Values estimated by a neural network for known or invented materials.

ML-GGA-PBEsol run on LaIrAs (#109) finished: formation energy = -1.0 eV/atom
ML-r²SCAN run on Ag4BrCl3 (#221) finished: formation energy = -0.6 eV/atom
ML-r²SCAN run on Sr7AcPt8Au4 (Cmce) finished: formation energy = -0.9 eV/atom
ML-GGA-PBEsol run on CdPtIr2 (Fm-3m) finished: formation energy = 0.1 eV/atom
ML-GGA-PBEsol run on LiTh2Si2 (#127) finished: formation energy = -0.6 eV/atom
ML-r²SCAN run on TlGaHfS3 (#62) finished: formation energy = -1.1 eV/atom
ML-r2SCAN+rVV10 run on Y5BiTe5 (#12) finished: formation energy = -1.6 eV/atom
ML-r2SCAN+rVV10 run on Ti3Ta3Mn8Sn2 (Pm-3m) finished: formation energy = -0.1 eV/atom
ML-HSEsol run on EuCu15MnGa8Al7Te32 (#1) finished: formation energy = -0.4 eV/atom
ML-r²SCAN run on CrAl2Zn2 (#51) finished: formation energy = -0.1 eV/atom
ML-r²SCAN run on V9Fe4Co2Se24 (#59) finished: formation energy = -0.7 eV/atom
ML-r2SCAN+rVV10 run on Cs2RbSb2Br9 (I41/acd) finished: formation energy = -1.3 eV/atom